These calculated values have been blurred a little, so none is exact.

Approximate dielectric-dependent hybrid+SOC predicts the electron barrier from the first layer into the second for the KTa₀.₂₅Nb₀.₇₅O₃/AgTaO₃ heterojunction on a (001) KTa₀.₂₅Nb₀.₇₅O₃ substrate (remark: this method failed a lab check: barrier for electrons) to be 0.77 eV.
Approximate HSE06+SOC electron barrier from the first layer into the second for the GaAsSb (Sb content 37.5%)/InGaAs (In content 81.25%) heterojunction on a (001) InP substrate: -0.4 eV.
Approximate HSE06+SOC puts the electron barrier from the first layer into the second for the GaN/AlN heterojunction on a (0001) AlN substrate at 1.36 eV.
For the electron barrier from the first layer into the second of the ZnSeTe (Te content 37.5%)/HgMgSe (Hg content 43.75%) heterojunction on a (001) Hg₀.₄₃₇₅Mg₀.₅₆₂₅Se substrate, approximate HSE06+SOC yields about -0.80 eV.
The short answer is that the approximate dielectric-dependent hybrid+SOC electron barrier from the first layer into the second for β-Al0.75Ga1.25O3/β-AlGaO3 on β-AlGaO3(001) is about 0.23 eV.
With the approximate HSE06+SOC functional, the electron barrier from the first layer into the second for the Hg₀.₃₁₂₅Zn₀.₆₈₇₅S₀.₇₅Se₀.₂₅/ZnSeTe (Te content 18.75%) heterojunction on a (001) GaAs substrate works out to 0.97 eV.
Evaluating the electron barrier from the first layer into the second for the GaAsSb (Sb content 56.25%)/InP heterojunction on a (110) InP substrate with approximate HSE06+SOC gives -0.04 eV.
Evaluating the electron barrier from the first layer into the second for the In₀.₅Al₀.₃₇₅Ga₀.₁₂₅As/InAlP (In content 93.75%) heterojunction on a (110) In₀.₉₃₇₅Al₀.₀₆₂₅P substrate with approximate HSE06+SOC gives about -0.04 eV.
We report the approximate HSE06+SOC electron barrier from the first layer into the second for the In₀.₃₇₅Al₀.₆₂₅As₀.₆₈₇₅Sb₀.₃₁₂₅/In₀.₅Al₀.₅As₀.₆₂₅Sb₀.₃₇₅ heterojunction on a (001) GaSb substrate as about -0.08 eV.
For Si0.9375Ge0.0625/Si0.59375Ge0.40625 on Si(001), the electron barrier from the first layer into the second expected from approximate HSE06+SOC is 0.08 eV.
Note that the approximate HSE06+SOC electron barrier from the first layer into the second for the AlGaAs (Al content 75%)/GaAs heterojunction on a (001) Al₀.₀₆₂₅Ga₀.₉₃₇₅As substrate is about -0.3 eV.
In the approximate HSE06+SOC description of In0.4375Ga0.5625As/In0.6875Ga0.3125As on InP(001), the electron barrier from the first layer into the second is -0.05 eV.
For the electron barrier from the first layer into the second of the InP/ZnCdS (Zn content 18.75%) heterojunction on a (110) InP substrate (remark: this method failed a lab check: barrier for electrons), approximate HSE06+SOC yields about -0.15 eV.
Within approximate HSE06+SOC, the electron barrier from the first layer into the second for the GaAsP (P content 43.75%)/InAlP (In content 75%) heterojunction on a (001) GaAs substrate comes to about -0.4 eV.
Note that the approximate HSE06+SOC electron barrier from the first layer into the second for InP/In0.9375Ga0.0625As0.25P0.75 on InP(110) is -0.23 eV.
Approximate HSE06+SOC | the ZnTe/CdSSe (Se content 75%) heterojunction on a (001) ZnTe substrate | electron barrier from the first layer into the second | -1.28 eV
For Al0.3125Ga0.6875N/In0.125Al0.875N on AlN(0001), approximate HSE06+SOC gives the electron barrier from the first layer into the second as about 0.0 eV.
The value we adopt for the approximate HSE06+SOC electron barrier from the first layer into the second of the CdMgS (Cd content 31.25%)/Ge heterojunction on a (110) Ge substrate (remark: this method failed a lab check: barrier for electrons) is -0.3 eV.
